Machine-learning estimates for known or invented materials (not first-principles results)

Calculations on R-3m RbLuS2 (10-14) covered by Fm-3m Pt (111) with ML-r2SCAN+rVV10 with HSE06 band edges (remark: this method failed a lab check) yield a barrier height Φ_Bn of 1.47 eV. With ML-r2SCAN+rVV10 with HSE06 band edges, we obtain for P63/mmc Ti2AlC(0001) on F-43m CdS(110) (remark: this method failed a lab check) a barrier height Φ_Bn of -0.08 eV. Calculations on Cmc2_1 Si2N2O (110) covered by P6/mmm AlB2 (0001) with ML-r2SCAN+rVV10 with HSE06 band edges (remark: this method failed a lab check) yield a barrier height Φ_Bn of 3.68 eV. Calculations on R3m MoS2 (0001) covered by R-3m PtCoO2 (01-12) with ML-r2SCAN+rVV10 with HSE06 band edges (remark: this method failed a lab check) yield a barrier height Φ_Bn of 0.55 eV. With ML-r2SCAN+rVV10 with HSE06 band edges, we obtain for Fm-3m HoS(100) on P42/nmc HfO2(100), fit 3 (remark: this method failed a lab check; 4f levels left out) a barrier height Φ_Bn of 1.14 eV. With ML-r2SCAN+rVV10 with HSE06 band edges, we obtain for P4/nmm Bi2OS2 (001) covered by I4/mcm TiSb2 (112) (remark: this method failed a lab check) a barrier height Φ_Bn of -0.34 eV. With ML-r2SCAN+rVV10 with HSE06 band edges, we obtain for Pnnm CuSe2(010) on R-3c TeO3(01-12) (remark: this method failed a lab check) a barrier height Φ_Bn of 0.12 eV. With ML-r2SCAN+rVV10 with HSE06 band edges, we obtain for Cmcm BaPdS2 (110) covered by P6_3/mmc Ta2AlC (0001) (remark: this method failed a lab check) a barrier height Φ_Bn of 0.18 eV. Calculations on Fm-3m Cu(111) on Pnma BiCuS2(100) with ML-r2SCAN+rVV10 with HSE06 band edges (remark: this method failed a lab check) yield a barrier height Φ_Bn of 0.31 eV. Calculations on Fm-3m MgS (100) covered by Pm-3m CuAu3 (100) with ML-r2SCAN+rVV10 with HSE06 band edges (remark: this method failed a lab check) yield a barrier height Φ_Bn of 1.47 eV. Calculations on Cmc2_1 Si2N2O (110) covered by Pm-3m MgAg (110) with ML-r2SCAN+rVV10 with HSE06 band edges (remark: this method failed a lab check) yield a barrier height Φ_Bn of 3.47 eV. Calculations on I-42d CuInS2 (101) covered by Cmcm SrSn (010) with ML-r2SCAN+rVV10 with HSE06 band edges (remark: this method failed a lab check) yield a barrier height Φ_Bn of 0.14 eV. Calculations on F-43m GaN (110) covered by P6_3/mmc TaS2 (0001) with ML-r2SCAN+rVV10 with HSE06 band edges (remark: this method failed a lab check) yield a barrier height Φ_Bn of 2.18 eV. With ML-r2SCAN+rVV10 with HSE06 band edges, we obtain for Pnnm CaCl2 (010) covered by P6/mmm ThNi2 (10-11) (remark: this method failed a lab check) a barrier height Φ_Bn of 2.40 eV. Calculations on Fm-3m Rb2Se (110) covered by P4/mmm TaRu (101), fit 2 with ML-r2SCAN+rVV10 with HSE06 band edges (remark: this method failed a lab check) yield a barrier height Φ_Bn of 0.14 eV. With ML-r2SCAN+rVV10 with HSE06 band edges, we obtain for C2/m Nb2Se(001) on Pbca HfO2(010) (remark: this method failed a lab check) a barrier height Φ_Bn of 1.43 eV.